Within ML-PBEsol, Ta3InS6 (P-62m) is found to have a shear modulus of 27.9 GPa.

a RbPd(100) slab (P2_13) was studied in ML-r2SCAN, where its surface energy equals 0.26 J/m2.

Within ML-r2SCAN, an Al13Mn(20-1) slab (C2/m) is found to have a work function of 4.18 eV.

Mg2Ta3Ir6Au4 (P42/nnm) was studied in ML-PBEsol, where its phonon-limited resistivity at 300 K equals 20.1 μΩ cm.

Within ML-r2SCAN, a dilute Au solute in Ru (P63/mmc) is found to have a heat of solution from its element of 1.45 eV.

A tellurium vacancy defect in RbSbTeO6 (Imma) (in the growth that favours it most) was studied in ML-r²SCAN with HSE06 band edges (remark: further charges may be stable), where its formation energy with Fermi level in mid gap equals 7.65 eV.

Within ML-r²SCAN+rVV10, Na3In5Te6S3 (I-42d) is found to have a mean lattice thermal conductivity with one isotope of each element at 300 K by the Boltzmann equation in r2SCAN of 0.62 W/(m K).

La2Mg4Nb8Si5Se (C2) was studied in ML-r2SCAN, where its formation energy equals -0.52 eV/atom.

Within ML-HSE06 + spin-orbit coupling, the InAs0.625P0.375/Hg0.5Zn0.1875Cd0.3125Se interface, (001) orientation, at the in-plane lattice constant of ZnTe (remark: this method failed a lab check) is found to have a hole barrier from the first layer into the second of 0.31 eV.

Within ML-HSE06, Sn2MgBa2CsP5 (P4/nmm) is found to have a predicted band gap of 0.84 eV.

an InW2Sc(001) slab (P4/nmm) was studied in ML-r2SCAN, where its surface energy equals 0.55 J/m2.

ZnPtV6 (Pm-3) was studied in ML-r2SCAN, where its plasma frequency equals 2.44 eV.